Estimates for ideal, clean interfaces

tetragonal TiAl(101)/cubic LaMg(110) interface; ML-estimated r²SCAN+rVV10; ideal work of separation (W_sep) 2.3 J/m2
fcc Ac(111)/CsCl-type NdCd(100) interface; ML-estimated r²SCAN+rVV10; ideal work of separation (W_sep) 1.74 J/m2
P63/mmc C(0001) on P63/mmc LiNbO2(0001); ML-estimated r²SCAN+rVV10 (remark: this method failed a lab check: work of separation); ideal work of separation (W_sep) 0.61 J/m2
cubic ZrIr₃(111)/hexagonal WC(101̄0) interface; ML-estimated r²SCAN+rVV10; ideal work of separation (W_sep) 4.95 J/m2
AuCu3-type TmIn₃(100)/tetragonal V₈N(100) interface; ML-estimated r²SCAN+rVV10; ideal work of separation (W_sep) 3.44 J/m2
B2 TiTc(100)/orthorhombic AlGaN₂(010) [wurtzite (10-10)] interface; ML-estimated r²SCAN+rVV10 (remark: this method failed a lab check: work of separation); ideal work of separation (W_sep) 2.72 J/m2
hexagonal Ti₃Se₄(101̄0)/rhombohedral Ni₃C(011̄2) interface; ML-estimated r²SCAN+rVV10; ideal work of separation (W_sep) 2.2 J/m2
I4/mcm Pt3Ge(211) on R3m MoS2(0001); ML-estimated r²SCAN+rVV10 (remark: this method failed a lab check: work of separation); ideal work of separation (W_sep) 0.99 J/m2
trigonal ZrTe₂(0001)/rhombohedral Y₂C(0001) interface; ML-estimated r²SCAN+rVV10; ideal work of separation (W_sep) 1.84 J/m2
orthorhombic CaTi₂O₄(010)/tetragonal MoSi₂(001) interface; ML-estimated r²SCAN+rVV10; ideal work of separation (W_sep) 2.44 J/m2
hexagonal Cr₂AlC(0001)/hexagonal K₃As(101̄0) interface; ML-estimated r²SCAN+rVV10 (remark: this method failed a lab check: work of separation); ideal work of separation (W_sep) 0.92 J/m2
tetragonal MoO₂(100)/hexagonal PtSb(101̄0) interface; ML-estimated r²SCAN+rVV10; ideal work of separation (W_sep) 0.44 J/m2
bcc V(100)/cubic YPt₃(100) interface; ML-estimated r²SCAN+rVV10; ideal work of separation (W_sep) 6.52 J/m2
cubic ZrB₁₂(100)/orthorhombic TcP₃(100) interface; ML-estimated r²SCAN+rVV10 (remark: this method failed a lab check: work of separation); ideal work of separation (W_sep) 2.57 J/m2
tetragonal InGaSb₂(112) [zincblende (110)]/cubic BN(110) interface; ML-estimated r²SCAN+rVV10; ideal work of separation (W_sep) 0.31 J/m2
Pm-3m Mg3NF3(100) on R-3m KHoS2(10-14); ML-estimated r²SCAN+rVV10; ideal work of separation (W_sep) 1.07 J/m2
hexagonal Zr₃Al₃C₅(0001)/hexagonal Li₃As(0001) interface; ML-estimated r²SCAN+rVV10 (remark: this method failed a lab check: work of separation); ideal work of separation (W_sep) 1.02 J/m2
Bi(0001) on VB(111) (CrB structure); ML-estimated r²SCAN+rVV10 (remark: this method has passed no lab check, and failed one on pairs that react); separation work 1.23 J/m2
tetragonal PdHg(101)/tetragonal Ba₂ZrO₄(001) interface; ML-estimated r²SCAN+rVV10 (remark: this method failed a lab check: work of separation); ideal work of separation (W_sep) 0.65 J/m2
hexagonal TaB₂(101̄2)/tetragonal CdGeAs₂(101) interface; ML-estimated r²SCAN+rVV10 (remark: this method failed a lab check: work of separation); ideal work of separation (W_sep) 2.02 J/m2
monoclinic PbTi₃O₇(100)/vacancy-ordered double perovskite Cs₂ZrCl₆(110) interface; ML-estimated r²SCAN+rVV10; ideal work of separation (W_sep) 0.31 J/m2
AgMg(110) on B-ended TiB2(0001) (aluminium diboride structure); ML-estimated r²SCAN+rVV10 (remark: this method has passed no lab check, and failed one on pairs that react); separation work 3.14 J/m2
orthorhombic NiSi(111)/orthorhombic Zn₂SnO₄(001) [spinel (100)] interface; ML-estimated r²SCAN+rVV10 (remark: this method failed a lab check: work of separation); ideal work of separation (W_sep) 1.98 J/m2
tetragonal CuAu(110)/CrB-type TaB(010) interface; ML-estimated r²SCAN+rVV10; ideal work of separation (W_sep) 3.92 J/m2
cubic Li₂Te(111)/orthorhombic PbBr₂(001) interface; ML-estimated r²SCAN+rVV10; ideal work of separation (W_sep) 0.43 J/m2
P63/mmc Ho(10-10) on Fm-3m ScB12(100); ML-estimated r²SCAN+rVV10; ideal work of separation (W_sep) 4 J/m2
tetragonal NbP(101)/cubic RbCaF₃(100) interface; ML-estimated r²SCAN+rVV10 (remark: this method failed a lab check: work of separation); ideal work of separation (W_sep) 0.84 J/m2
hexagonal Dy(101̄1)/rhombohedral Ni₃C(011̄2) interface; ML-estimated r²SCAN+rVV10; ideal work of separation (W_sep) 3.93 J/m2
orthorhombic ZrPtGe(001)/tetragonal Dy₂O₂Te(101) interface; ML-estimated r²SCAN+rVV10 (remark: this method failed a lab check: work of separation); ideal work of separation (W_sep) 1.71 J/m2
I4mm Pb2ZrTiO6(110) [perovskite (100)] on F-43m GaAs(100); ML-estimated r²SCAN+rVV10; ideal work of separation (W_sep) 1.28 J/m2
Fm-3m Co2MnSi(111) on Pnma ZrPtGe(001); ML-estimated r²SCAN+rVV10; ideal work of separation (W_sep) 4.46 J/m2
P63/mmc Pm(0001) on Fm-3m LiI(111); ML-estimated r²SCAN+rVV10 (remark: this method failed a lab check: work of separation); ideal work of separation (W_sep) 0.81 J/m2